Rough figures, taken from calculations and perturbed at random.

Within approximate DFT-r2SCAN, the shift of the VBO and CBO (AlN − GaN) for Sc in place of Al or Ga at the interface of AlN on GaN(0001) (2.85×10¹⁴ per cm²) comes to 0.01 eV.
Within approximate r2SCAN (Ansatz, on a learned potential's structure, coarse mesh), the segregation energy per defect for the N-doped W Σ5(100) twist GB (interstitial site 2) comes to -3.30 eV.
The approximate HSE06 + spin-orbit coupling result for the valence band discontinuity ΔEv (positive if higher in the first layer) of the Cd0.75Mg0.25S0.75Te0.25/Cd0.125Mg0.875S0.0625Se0.9375 heterojunction, pseudomorphic on Hg0.3125Mg0.6875Se(001) is about 0.51 eV.
Approximate DFT-HSE06 | a nearest-neighbor La_Al–La_Al pair in alpha-Al2O3 (R-3c, No. 167) | pairing energy (energy released on pairing) for neutral defects | about 0.2 eV
We report the approximate DFT-HSE06 E_mig for 3D diffusion for the boron–vacancy pair moving on the aluminum sublattice in zinc-blende AlAs (3- charge state) (remark: The lowest form's or the saddle's largest moves, in the smaller cell and then in HSE06, add up to over 0.8 Å, so HSE06's value is less sure) as about 2.5 eV.
For a Σ3(111) grain boundary in Mo with S at interstitial site 1, the segregation energy per defect expected from approximate r2SCAN (Ansatz, on a learned potential's structure, mesh ang: 32) is about -2.0 eV.
For the conduction band discontinuity ΔEc (positive if higher in the top layer) of the ZrSSe/SiH vdW heterojunction (remark: unreliable, as it has next to no gap), approximate r2SCAN+rVV10 with HSE06 band edges yields about -2.30 eV.
According to approximate DFT-r2SCAN, the work per unit area to separate the interface without relaxation for the crystalline Ta3MoN4/Al2O3 interface, interfacial oxygen 4.5 nm⁻² (remark: a learned potential made the glass) equals about 4.5 J m-2.
Approximate DFT-r2SCAN | a solid solution of iodine in molybdenum at a temperature of 600 K | grain boundary segregation energy for the lowest-energy site | -2.7 eV
Property: E_mig for 3D diffusion; system: Mg_i migration in monoclinic ZrO2 (2+ charge state); approximate DFT-HSE06 value: about 2.67 eV.
With the approximate DFT-HSE06 functional, the E_CBM - E(2+/0) for P on Ge's site next to P on Ge's site in α-quartz GeO2 (P3121) (remark: the host may rearrange around P_Ge–P_Ge(0)) works out to 1.05 eV.
We report the approximate DFT-r2SCAN work per unit area to separate the interface without relaxation for the crystalline WN/HfO2 interface (remark: a learned potential made the glass) as 2.55 J m-2.
This section concerns S_Si on the film side of the a-Ti0.50Si0.50/Si contact (sample 13, site 12, coordinated by 7 Ti), whose segregation energy E_seg from the bulk in approximate r2SCAN (VASP, relaxed, k points: 4) is about -2.90 eV.
For the valence band discontinuity ΔEv (positive if higher in the bottom layer) for the CdPSe3/ZrNI vdW heterojunction (remark: this method failed a lab check: barrier for holes), the approximate r2SCAN+rVV10 with HSE06 band edges value is about 0.64 eV.
